Estimates, from a fitted model

Li3Mo2BrO7 (space group P63/mmc) -> ML-estimated lattice parameter c: 5.1 ångströms
tetragonal Mn2Sb0.83Sn0.17 (space group P4/nmm) -> ML-estimated lattice parameter c: 3.58 ångströms
Rb8TeN2 (space group I41md) -> ML-estimated lattice parameter c: 4.41 ångströms